ML-HSE06 predicts that an O-on-N antisite defect in monoclinic Ti3O3N2 (Cm) (remark: further charges may be stable) has a donor level (+1/0) above E_v of 2.9 eV.
ML-r2SCAN with HSE06 band edges gives Zr incorporated on the Y sublattice in cubic Y3KF10 (remark: further charges may be stable) a donor level (+1/0) above E_v of 7.3 eV.